Update: GdCuSb ML-estimated thermal conductivity is 3.22 W/(m K).